| compound | theory | hole barrier from CaCN₂ into MgTi₂O₅ [eV] |
|---|---|---|
| rhombohedral CaCN₂(011̄2)/orthorhombic MgTi₂O₅(001) | ML-r²SCAN+rVV10 with HSE06 band edges | 1.5 |